Rough figures, taken from calculations and perturbed at random

Q: What does approximate HSE06 give for a titanium–silicon defect pair (Ti_{Al}–Si_{Al}) in α-aluminum(III) oxide?
A: The pair binding energy ((Si_{Al}–Ti_{Al})^{2+} from Si_{Al}^{1+} + Ti_{Al}^{1+}, > 0 is attractive) is -0.17 eV.